{"compound": "BaGe4Bi2O12", "space_group": "P321, No. 150", "system": "O_i defect, growth conditions most conducive to defect formation", "method": "ML-r²SCAN with HSE06 band edges", "remark": "further charges may be stable", "formation energy (EF = Eg/2) [eV]": 1.64}
{"compound": "ordered Mg0.75Hg0.25Se", "space_group": "P-43m, No. 215", "system": "Hg_Mg defect, growth conditions most conducive to defect formation", "method": "ML-r²SCAN+rVV10 with HSE06 band edges", "remark": "further charges may be stable", "formation energy (EF = Eg/2) [eV]": 0.04}
{"compound": "YAl3N4", "space_group": "Cm, No. 8", "system": "H_i defect, growth conditions most conducive to defect formation", "method": "ML-r²SCAN with HSE06 band edges", "remark": "further charges may be stable", "formation energy (EF = Eg/2) [eV]": 0.30}
{"compound": "GeSiS3", "space_group": "P21/c, No. 14", "system": "P_Si defect, growth conditions most conducive to defect formation", "method": "ML-r²SCAN+rVV10 with HSE06 band edges", "remark": "further charges may be stable", "formation energy (EF = Eg/2) [eV]": 1.08}
{"compound": "Cu2CdGeS4", "space_group": "Pmn21, No. 31", "system": "Sb_Ge defect, growth conditions most conducive to defect formation", "method": "ML-r²SCAN with HSE06 band edges", "remark": "further charges may be stable", "formation energy (EF = Eg/2) [eV]": 1.35}
{"compound": "Ba2LaAg5S6", "space_group": "C2/m, No. 12", "system": "Zr_La defect, growth conditions most conducive to defect formation", "method": "ML-r²SCAN with HSE06 band edges", "remark": "further charges may be stable", "formation energy (EF = Eg/2) [eV]": 0.96}
{"compound": "Rb3Al2As3", "space_group": "P21/m, No. 11", "system": "V_As defect, growth conditions most conducive to defect formation", "method": "ML-r²SCAN+rVV10 with HSE06 band edges", "remark": "further charges may be stable", "formation energy (EF = Eg/2) [eV]": 1.10}
{"compound": "BiReO5", "space_group": "P-1, No. 2", "system": "H_i defect", "method": "an ML model of the study of a defect (r²SCAN, against HSE06's band edges)", "remark": "further charges may be stable", "defect formation energy at mid-gap under the most favorable growth conditions [eV]": -0.05}
{"compound": "GaNb3O9", "space_group": "Pmc21, No. 26", "system": "F_i defect", "method": "an ML model of the study of a defect (r²SCAN, against HSE06's band edges)", "remark": "further charges may be stable", "defect formation energy at mid-gap under the most favorable growth conditions [eV]": 1.76}
{"compound": "TiSnO4", "space_group": "Cmmm, No. 65", "system": "Pt_Ti defect", "method": "an ML model of the study of a defect (r²SCAN, against HSE06's band edges)", "remark": "further charges may be stable", "defect formation energy at mid-gap under the most favorable growth conditions [eV]": 0.52}
{"compound": "orthorhombic Ta3N5", "system": "Se_i defect", "method": "an ML model of the study of a defect (r²SCAN, against HSE06's band edges)", "remark": "further charges may be stable", "defect formation energy at mid-gap under the most favorable growth conditions [eV]": 3.56}
{"compound": "MgBe2Ga6Se8S4", "space_group": "P1, No. 1", "system": "Tb_Be defect, growth conditions most conducive to defect formation", "method": "ML-r²SCAN with HSE06 band edges", "remark": "further charges may be stable", "formation energy (EF = Eg/2) [eV]": 1.52}
{"compound": "ordered BeSiSb0.5As1.5", "space_group": "C2, No. 5", "system": "C_As defect, growth conditions most conducive to defect formation", "method": "ML-r²SCAN with HSE06 band edges", "remark": "further charges may be stable", "formation energy (EF = Eg/2) [eV]": 1.60}
{"compound": "P16H27C8N3", "space_group": "P1, No. 1", "system": "C_N defect, growth conditions most conducive to defect formation", "method": "ML-r²SCAN with HSE06 band edges", "remark": "further charges may be stable", "formation energy (EF = Eg/2) [eV]": 0.56}
{"compound": "RbAlMo2O8", "space_group": "P-3m1, No. 164", "system": "O_i defect, growth conditions most conducive to defect formation", "method": "ML-r²SCAN with HSE06 band edges", "remark": "further charges may be stable", "formation energy (EF = Eg/2) [eV]": 2.57}
{"compound": "NpCuTiO3", "space_group": "Pnma, No. 62", "system": "vanadium substitutional on Cu, growth conditions most conducive to defect formation", "method": "ML-r²SCAN with HSE06 band edges", "remark": "further charges may be stable", "formation energy (EF = Eg/2) [eV]": 2.33}
{"compound": "Al2O3", "space_group": "R-3c", "system": "Ho on Al's site, in the growth that favours it most", "method": "ML-r²SCAN with HSE06 band edges", "remark": "further charges may be stable", "formation energy (EF = Eg/2) [eV]": 2.75}
{"compound": "Sc2Si2O7", "space_group": "P21/m, No. 11", "system": "Si_i defect, growth conditions most conducive to defect formation", "method": "ML-r²SCAN with HSE06 band edges", "remark": "further charges may be stable", "formation energy (EF = Eg/2) [eV]": 3.17}
{"compound": "SiAs4S8", "space_group": "F-43m, No. 216", "system": "V_Si defect, growth conditions most conducive to defect formation", "method": "ML-r²SCAN+rVV10 with HSE06 band edges", "remark": "further charges may be stable", "formation energy (EF = Eg/2) [eV]": 0.65}
{"compound": "CaB2C2", "space_group": "Cmce, No. 64", "system": "B_C defect, growth conditions most conducive to defect formation", "method": "ML-r²SCAN with HSE06 band edges", "remark": "further charges may be stable", "formation energy (EF = Eg/2) [eV]": 2.07}
{"compound": "Cd3GaAlSe6", "space_group": "R3, No. 146", "system": "V_Se defect, growth conditions most conducive to defect formation", "method": "ML-r²SCAN with HSE06 band edges", "remark": "further charges may be stable", "formation energy (EF = Eg/2) [eV]": 1.49}
{"compound": "MgMoN2", "space_group": "P63/mmc, No. 194", "system": "Mn_Mo defect, growth conditions most conducive to defect formation", "method": "ML-r²SCAN with HSE06 band edges", "remark": "further charges may be stable", "formation energy (EF = Eg/2) [eV]": 1.49}
{"compound": "Mg2Zn2CdO5", "space_group": "Fmm2", "system": "Al on Zn's site, in the growth that favours it most", "method": "ML-r²SCAN with HSE06 band edges", "remark": "further charges may be stable", "formation energy (EF = Eg/2) [eV]": -0.80}
{"compound": "L-Mg2NF", "system": "Mg_i defect, growth conditions most conducive to defect formation", "method": "ML-r²SCAN with HSE06 band edges", "remark": "further charges may be stable", "formation energy (EF = Eg/2) [eV]": 3.18}
{"compound": "α-PbO2-type MgF2", "system": "Sr_Mg defect, growth conditions most conducive to defect formation", "method": "ML-r²SCAN with HSE06 band edges", "remark": "further charges may be stable", "formation energy (EF = Eg/2) [eV]": 1.52}
{"compound": "Ba6SrZr(BO3)6", "space_group": "R-3, No. 148", "system": "K_Ba defect, growth conditions most conducive to defect formation", "method": "ML-r²SCAN with HSE06 band edges", "remark": "further charges may be stable", "formation energy (EF = Eg/2) [eV]": -0.47}
{"compound": "ordered GaSb0.125As0.875", "space_group": "F-43m, No. 216", "system": "Li_i defect", "method": "an ML model of the study of a defect (r²SCAN, against HSE06's band edges)", "remark": "further charges may be stable", "defect formation energy at mid-gap under the most favorable growth conditions [eV]": 0.37}
{"compound": "MgGa2GeN4", "space_group": "I-42m, No. 121", "system": "Lu_Mg defect, growth conditions most conducive to defect formation", "method": "ML-r²SCAN with HSE06 band edges", "remark": "further charges may be stable", "formation energy (EF = Eg/2) [eV]": 1.01}
{"compound": "C8H14CoO12", "space_group": "P-1, No. 2", "system": "O_i defect, growth conditions most conducive to defect formation", "method": "ML-r²SCAN with HSE06 band edges", "remark": "further charges may be stable", "formation energy (EF = Eg/2) [eV]": 1.89}
{"compound": "ordered Mg0.5Zn0.5Se", "space_group": "R3m, No. 160", "system": "Li_Mg defect, growth conditions most conducive to defect formation", "method": "ML-r²SCAN+rVV10 with HSE06 band edges", "remark": "further charges may be stable", "formation energy (EF = Eg/2) [eV]": 0.13}
{"compound": "BaCu4SeS2", "space_group": "P4/mmm", "system": "Cr on Cu's site, in the growth that favours it most", "method": "ML-r²SCAN with HSE06 band edges", "remark": "further charges may be stable", "formation energy (EF = Eg/2) [eV]": 1.46}
{"compound": "CsBiO3", "space_group": "P1", "system": "Cs vacancy, in the growth that favours it most", "method": "ML-r²SCAN with HSE06 band edges", "remark": "further charges may be stable", "formation energy (EF = Eg/2) [eV]": 1.85}